Surrogate-model predictions for materials that may not exist (not first-principles results).

ML-r2SCAN+rVV10 run on amorphous Sr55Nb32C13 at 3.087 g/cm³ (remark: a learned potential made the glass) finished: formation energy = 0.2 eV/atom
ML-r2SCAN run on melt-quenched amorphous Fe₇₇Ni₁₁Si₄B₈ (at.%) (remark: a learned potential made the glass; the modulus is about 15% above a fully relaxed glass's) finished: modulus of elasticity in tension = 150 GPa
ML-r2SCAN run on amorphous Si52Sc44Mg4 oxynitride with 6% N (remark: a learned potential made the glass) finished: predicted Eg (with band tails) = 3.8 eV
ML-r2SCAN with HSE06's shift run on amorphous Ge36Sb34Se11W19 (remark: a learned potential made the glass; this method failed a lab check) finished: predicted Tauc gap energy ET = 0.8 eV
ML-r2SCAN with HSE06's shift run on amorphous B53Ta32Nb15 oxide (remark: a learned potential made the glass; this method failed a lab check) finished: predicted Tauc gap energy ET = 4.6 eV
ML-r2SCAN+rVV10, without spin-orbit coupling, averaged at 300 K, over all directions run on LiBiGeS4 (P4/nnc) finished: direction-averaged hole mass = 1.0 m0
ML-r2SCAN+U run on RbIn₂FeF₆ (P2/c, no. 13), T = 300 K finished: isotopically pure lattice thermal conductivity = 0.6 W/mK
ML-r2SCAN run on LT-Mg₂NiH₄ finished: ε∞ = 6.8
ML-HSE06 run on As₂SeS₂ (P2₁/c, no. 14), point defect F_Se (remark: further charges may be stable) finished: acceptor ionization energy (0/-1) = 1.4 eV
ML-r2SCAN with HSE06 band edges run on Ni₂B/3C-SiC(110) (remark: this method failed a lab check) finished: n-SBH = 0.6 eV
ML-r2SCAN run on Mg(OH)Br (P3m1, no. 156) (remark: without LO-TO splitting) finished: highest phonon wavenumber at q = 0 (without LO–TO splitting) = 3466 cm⁻¹
ML-r2SCAN run on Ba₇ScAu₃ (Cm, no. 8) finished: predicted VBM–CBM gap = 0.0 eV
ML-HSE06 run on Be2C (Fm-3m) finished: ε∞ = 6.6
ML-r2SCAN run on a-SiO₂/(Dy,Li)Ox/a-HfO₂ (interlayer with Dy:Li = 50:50 and 3.6×10¹⁴ cations cm⁻²) (remark: a learned potential made the glass; this method failed a lab check; the HfO2 is largely crystalline) finished: ΔVT = -0.68 V
ML-r2SCAN with hybrid band edges run on a-Zr₀.₉Ge₀.₁O₂/Si₃Ge insulator-semiconductor interface (remark: a learned potential made the glass; this method failed a lab check) finished: conduction-band offset (Zr₀.₉Ge₀.₁O₂ minus Si₃Ge) = 1.4 eV
ML-HSE06 run on RhV₄S₈ (P-1, no. 2) finished: predicted VBM–CBM gap = 0.4 eV